Surrogate-model predictions

monoclinic ZrO2, chromium interstitial migration, 2+ charge state | ML-HSE06 | migration barrier 2.55 eV
3C-SiC, chromium interstitial migration, 3+ charge state | ML-HSE06 | migration barrier 3.42 eV
diamond-cubic Si, bismuth interstitial migration, 3+ charge state | surrogate HSE06 | migration barrier 1.51 eV
zinc-blende GaAs, silicon interstitial migration, 4+ charge state | ML-predicted r²SCAN | migration barrier 1.66 eV
wurtzite GaN, bromine interstitial migration, 3+ charge state | estimated HSE06 | migration barrier 1.53 eV
zinc-blende GaSb, migration of the Ni_Ga–V_Ga pair, 1- charge state | ML-predicted r²SCAN | migration barrier 1.37 eV
ZnTe (F-43m), He migration by the interstitial mechanism, zinc-blende, charge +2 | surrogate HSE06 | migration barrier 0.76 eV